the Co(0001)–TiO2(100) (rutile type) interface was studied in ML-r²SCAN+rVV10 (remark: this method failed a lab check), where its work of separation W_sep equals 1.1 J m-2.
Within ML-r²SCAN, amorphous SiO2/HfO2 with a mixed-oxide dipole layer (75% Lu, 25% Ti) (remark: a learned potential made the glass; this method failed a lab check; the HfO2 is largely crystalline) is found to have a threshold voltage shift of -0.15 V.
Within ML-HSE06, a-Al19Si9.7Ta8.6O49.6N13.2 (remark: a learned potential made the glass) is found to have an estimated bandgap energy with band tails included of 3.9 eV.
amorphous silicon phosphorus hafnium germanium oxide (Si0.55P0.18Hf0.17Ge0.1O2.09) was studied in ML-r²SCAN+rVV10 (remark: a learned potential made the glass), where its Young's modulus (Y) equals 64 GPa.